{"compound": "NaCe3SnS7", "space_group": "No. 173", "system": "temp. 300 K", "method": "ML-r2SCAN", "phonon frequency at which cumulative κ_lat reaches 50% of the total [cm-1]": 34.2}
{"compound": "Nd7TlPtSe2O10", "space_group": "No. 13", "system": "temp. 300 K", "method": "ML-r2SCAN", "phonon frequency at which cumulative κ_lat reaches 50% of the total [cm-1]": 61.4}
{"compound": "In2CrNbO6", "space_group": "R3", "system": "at 300 K", "method": "ML-r²SCAN+U", "phonon frequency at which cumulative κ_lat reaches 50% of the total [cm-1]": 55.8}
{"compound": "Cs4MgCdAs2", "space_group": "No. 12", "system": "temp. 300 K", "method": "ML-r2SCAN", "phonon frequency at which cumulative κ_lat reaches 50% of the total [cm-1]": 21.8}
{"compound": "Ca2ScCu2Si2O9", "space_group": "P-1", "system": "at 300 K", "method": "ML-r²SCAN+U", "phonon frequency at which cumulative κ_lat reaches 50% of the total [cm-1]": 68.6}
{"compound": "BiCl2Br", "space_group": "No. 12", "system": "temp. 300 K", "method": "ML-r²SCAN+rVV10", "phonon frequency at which cumulative κ_lat reaches 50% of the total [cm-1]": 25.5}
{"compound": "potassium trifluorostannate(II)", "space_group": "No. 221", "system": "temp. 300 K", "method": "ML-r²SCAN+U", "phonon frequency at which cumulative κ_lat reaches 50% of the total [cm-1]": 68.0}
{"compound": "LiH2AsO4", "space_group": "P1", "system": "at 300 K", "method": "ML-r2SCAN", "phonon frequency at which cumulative κ_lat reaches 50% of the total [cm-1]": 48.0}
{"compound": "CrRuGeO6", "space_group": "No. 102", "system": "temp. 300 K", "method": "ML-r²SCAN+U", "phonon frequency at which cumulative κ_lat reaches 50% of the total [cm-1]": 95}
{"compound": "Ba6FeCo2O9", "space_group": "No. 6", "system": "temp. 300 K", "method": "ML-r²SCAN+U", "phonon frequency at which cumulative κ_lat reaches 50% of the total [cm-1]": 38.8}
{"compound": "VMn4O8", "space_group": "No. 166", "system": "temp. 300 K", "method": "ML-r²SCAN+U", "phonon frequency at which cumulative κ_lat reaches 50% of the total [cm-1]": 80.7}
{"compound": "Zn2Ga2Se2S3", "space_group": "No. 164", "system": "temp. 300 K", "method": "ML-r²SCAN+rVV10", "phonon frequency at which cumulative κ_lat reaches 50% of the total [cm-1]": 50.3}